Machine-learning estimates, not calculations

Compound & Method & Remark & Result \\
\hline
rhombohedral PtCoO$_{2}$(0001)/cubic Cs$_{2}$PbCl$_{6}$(100) junction & ML-estimated r²SCAN+rVV10 & this method failed a lab check: work of separation & ideal work of separation (W$_{sep}$) 0.74 J/m^2 \\
Fe(110)/Ga-terminated Ti$_{2}$GaC(0001) & ML-estimated r²SCAN+rVV10 & this method has passed no lab check, and failed one on pairs that react & separation work 3.97 J/m^2 \\